Predictions of a model fitted to DFT for possibly hypothetical materials (not calculations):

crystal, space group, system, functional, remark, result
tetragonal Tb2TmSi2OsPt, #115, -, ML-DFT (r2SCAN), -, shear modulus of elasticity 59 GPa
TaB2(0001)/Ca3SnO(110), -, -, ML-r2SCAN+rVV10 with HSE06 band edges, this method failed a lab check, electron injection barrier 0.63 eV
tetragonal TiSi2N4, #122, -, ML-r2SCANh, -, estimated E_gap 3.22 eV
monoclinic BaSn(PS4)2, #12, -, ML-DFT (r2SCAN), -, ε_inf 5.31
orthorhombic Tl6SeO6, #30, "(100) face, from the bulk band edges", ML-DFT (r2SCAN), -, ionization energy 5.11 eV
a-Al25.8Si7.5Hf3Ta1.1O62.5, -, -, ML-DFT (r2SCAN), a learned potential made the glass, static relative permittivity ε_r 8.5
monoclinic Mo11OB8, #10, -, ML-DFT (r2SCAN), -, shear modulus of elasticity 177 GPa
monoclinic Rb2Li2NpSe4, #12, -, ML-r2SCAN+rVV10, -, bulk modulus 30.1 GPa
orthorhombic LiSrGdTe3, #63, -, ML-DFT (r2SCAN), -, effective mass of electrons 0.59 m_0
hexagonal RbSr(CO3)F, #187, -, ML-hybrid DFT (HSE06), -, estimated E_gap 5.79 eV
BaPbSi3O9, P-6c2, "neutral O vacancy, O-rich", ML-DFT (r2SCAN), -, energy of formation 3.41 eV
trigonal CuTeSe, #156, (01-11) face, ML-r2SCAN+rVV10, -, vacuum work function 4.95 eV
trigonal CsBiTeO6, #149, calculated at 300 K, ML-DFT (r2SCAN), -, isotope-pure lattice thermal conductivity (LTC) 2.84 W/m-K
single-layer BiOI/VS2, -, -, ML-r2SCAN+rVV10 with HSE06 band edges, this method failed a lab check, electron injection barrier 0.79 eV
orthorhombic Ba3Sr9Bi4Br12, #47, -, ML-DFT (r2SCAN), -, effective mass of electrons 0.42 m_0
"In0.1875Ga0.8125N/Al0.6875Ga0.3125N interface, strained to GaN (0001)", -, -, ML-HSE06 + SOC, this method failed a lab check, conduction band lineup (Al0.6875Ga0.3125N measured from In0.1875Ga0.8125N) 1.36 eV